These calculated values have been blurred a little, so none is exact

At the approximate HSE06 level, the N_O-V_O complex in HfSiO4 in I41/amd shows a +2/+1 ionization level above the VBM of 1.69 eV. At the approximate HSE06 level, C on O's site next to Sr on Hf's site in polar orthorhombic HfO2 (remark: C_O–Sr_Hf(+4) has rearranged away from the named sites; C_O–Sr_Hf(+4) may not be converged) shows a transition level for +4/+1 relative to the VBM of 2.92 eV. At the approximate HSE06 level, the first-neighbour pair formed by N on the C sublattice and a single C interstitial in diamond shows a ε(0/-1) referenced to the valence band edge of 3.67 eV. According to approximate HSE06, the S_C-F_i complex in 4H-SiC has an energy of the +1/0 transition above the valence band top of 2.42 eV.